* Ba<sub>4</sub>In<sub>3</sub>Mg (P4/mmm, no. 123): ML-DFT-r2SCAN compression modulus 22 GPa
* NSbSc (P4mm, no. 99): ML-r²SCAN+rVV10 compression modulus 87 GPa